Estimated by a model fitted to DFT

| compound | space group | case | theory | remark | result |
|---|---|---|---|---|---|
| anatase TiO2 | I41/amd | nearest-neighbour configuration of a single Y atom replacing Ti and a single Ta atom replacing Ti | ML-HSE06 | - | binding energy at E_F = the host's own trapped hole's level -0.07 eV |
| bulk hexagonal BN | - | I interstitial in charge state -1 | ML-estimated HSE06 | - | migration barrier 0.43 eV |
| ZrO2 | P21/c | migration of interstitial Al, monoclinic, charge -1 | surrogate r2SCAN | - | activation energy for migration 2.14 eV |
| 4H-SiC | - | B on C's site next to interstitial Fe | ML-estimated HSE06 | - | binding energy, neutral complex from neutral partners 2.6 eV |
| hafnon, HfSiO4 | - | Al on Si's site next to B on Hf's site | ML-predicted HSE06 | shallow levels aren't counted | +1/0 level relative to the VBM 0.51 eV |
| polar orthorhombic HfO2 | - | Y on Hf moving with a neighbouring V_Hf in the -5 charge state | ML-predicted r2SCAN | - | migration barrier 2.88 eV |
| fluorite CaF2 | - | interstitial Br carrying total charge +1 | ML-r2SCAN | - | migration enthalpy 1.11 eV |
| wurtzite GaN | P63mc | lithium substituting for gallium next to a V_Ga vacancy | estimated HSE06 | shallow levels aren't counted | ε(-1/-2) above the valence band maximum 1.89 eV |
| GaAs | F-43m | 0 state of Te(As) diffusing via V(As), zinc-blende | surrogate r2SCAN | - | hopping barrier for long-range diffusion 2.95 eV |
| beta-Si3N4 | - | In_Si-N_Si pair | surrogate HSE06 | - | charge-conserving binding energy for In_Si(-1) + N_Si(-2) → In_Si–N_Si(-3) -0.3 eV |
| TiSi2 | Fddd | ruthenium migration by the vacancy mechanism, C54, on Si's site, paired with a vacancy of Si | surrogate r2SCAN | - | hopping barrier for long-range diffusion 1.43 eV |
| cuprite Cu2O | - | substitutional Nb on the Cu sublattice next to Ta replacing a Cu atom | ML-HSE06 | shallow levels aren't counted | (+4/+3) level measured from the valence band maximum 0.11 eV |